Surrogate-model predictions

ML-predicted HSE06 predicts that Na on Ga's site next to a vacancy of Ga in zinc-blende GaAs (remark: shallow levels aren't counted) has a -3/-4 ionization level above the VBM of 1.15 eV.